Rough figures, taken from calculations and perturbed at random

formula; space group; case; method; remark; result
SiGe; F-43m; Al migration by the interstitial mechanism, ordered zinc-blende, charge +1; approximate r2SCAN; "At the highest saddle the closed shell isn't the lowest electronic state; If the spin changes on the way, to 2 unpaired electrons, the barrier in r2SCAN could be as low as 1.22 eV"; diffusion barrier (in all three dimensions) 1.5 eV
Si; Fd-3m; H migration by the interstitial mechanism, diamond-cubic, charge +1; approximate r2SCAN; -; long-range migration barrier (in all three dimensions) 0.52 eV
YOF; R-3m; Ga_Y with a neighbouring V_Y carrying total charge -3, rhombohedral; approximate r2SCAN; -; long-range migration barrier (within the (0 0 1) plane) 2.96 eV
GaN; P63mc; In_Ga-V_Ga pair in charge state -3, wurtzite; approximate r2SCAN; -; activation energy for migration (within the (0 0 1) plane) 2.03 eV
SiO2; P3221; phosphorus migration by the interstitial mechanism, α-quartz, charge +1; approximate HSE06; The lowest form's or the saddle's largest moves, in the smaller cell and then in HSE06, add up to over 0.8 Å, so HSE06's value is less sure; activation energy for migration (along [0 0 1]) 0.84 eV
Ir; -; Pd_Ir–V_Ir complex, fcc; approximate r2SCAN; -; migration enthalpy (in all three dimensions) 2.76 eV
β-Si3N4; -; mobile interstitial Au in charge state -1; approximate HSE06; -; energy barrier for diffusion (excluding formation) (along [0 0 1]) 0.08 eV
fluorite CaF2; -; F-site O with an adjacent F vacancy with charge 0; approximate r2SCAN; -; kinetic barrier to long-range diffusion (in all three dimensions) 1.08 eV
Cu2O; -; +1 state of the interstitial Co atom, cuprite, unpaired electrons: 2; approximate r2SCAN; The search reached its limit of time before it had tried every likely hop, so a lower path is likelier than usual; migration barrier (in all three dimensions) 0.24 eV
ZnO; P63mc; Li migration by the vacancy mechanism, wurtzite, on Zn's site, paired with a vacancy of Zn, charge -3; approximate HSE06; The guest and the vacancy have formal charges of one sign, so they may repel, and be kept together only by the definition; energy barrier for diffusion (excluding formation) (within the (0 0 1) plane) 0.88 eV
ZrSiO4; I41/amd; migration of interstitial lanthanum, zircon-type, charge +3; approximate HSE06; In r2SCAN a form with the displaced host atom further from the guest, or the host further rearranged, lies up to 0.2 eV below the lowest compact form; rate-limiting migration barrier (along [0 0 1]) 1.88 eV
AlAs; F-43m; Fe(i) in the 0 charge state, zinc-blende, unpaired electrons: 2; approximate HSE06; -; migration barrier (in all three dimensions) 0.15 eV